Surrogate-model predictions

the TaSe3(001) [P2_1/m]/Cu2SnTe3(010) [Imm2] interface was studied in estimated r²SCAN+rVV10, where its work of separation equals 0.3 J/m².
Within estimated r²SCAN+rVV10, the CaMg2N2(0001) [P-3m1]/Y2SiO5(10-1) [C2/c] interface is found to have a work of separation of 1.4 J/m².
Within estimated r²SCAN+rVV10, the CoB(210) [Pnma]/HfSi2(010) [Cmcm] interface is found to have a work of separation of 4 J/m².
Pbca PdSe2(001) on I-42d CuAlTe2(001) was studied in estimated r²SCAN+rVV10, where its work of separation equals 0.3 J/m².
the SrHg(110) [Pm-3m]/ZnAl2O4(100) [Fd-3m] interface was studied in estimated r²SCAN+rVV10 (remark: this method failed a lab check: work of separation), where its work of separation equals 2 J/m².
Within estimated r²SCAN+rVV10, the interface between La(001) and NbC(001) (remark: this method has passed no lab check, and failed one on pairs that react) is found to have a work of separation of 2.2 J/m².
Within estimated r²SCAN+rVV10, Fd-3m Ge(110) on Pnma PbBi2S4(001) is found to have a work of separation of 1.3 J/m².
Within estimated r²SCAN+rVV10, I4/mcm Ta5Si3(211) on P63/mmc BaAgSb(10-10) (remark: this method failed a lab check: work of separation) is found to have a work of separation of 1.6 J/m².
Within estimated r²SCAN+rVV10, the CoSn2(110) [I4/mcm]/IrGe(001) [Pnma] interface is found to have a work of separation of 2.2 J/m².
P6/mmm HfB2(0001) on Fm-3m ZrO2(111) was studied in estimated r²SCAN+rVV10 (remark: this method failed a lab check: work of separation), where its work of separation equals 2.4 J/m².
P63/mmc NiSb(10-10) on P6/mmm AlB2(0001) was studied in estimated r²SCAN+rVV10, where its work of separation equals 1.4 J/m².
Pm-3m HoRh(110) on P42/m La2Pd2O5(100) was studied in estimated r²SCAN+rVV10 (remark: this method failed a lab check: work of separation), where its work of separation equals 2.3 J/m².
P63/mmc Ti(10-10) on P-3m1 Sc2C(0001) was studied in estimated r²SCAN+rVV10, where its work of separation equals 2.9 J/m².
Within estimated r²SCAN+rVV10, Pnnm CrB4(101) on Pm-3m ZrIr3(100) is found to have a work of separation of 5.1 J/m².
the Co2MnGa(110) [Fm-3m]/Sn(101) [I4_1/amd] interface was studied in estimated r²SCAN+rVV10, where its work of separation equals 2.3 J/m².
Within estimated r²SCAN+rVV10, the Ru7B3(0001) [P6_3mc]/TiAl(101) [P4/mmm] interface is found to have a work of separation of 5.4 J/m².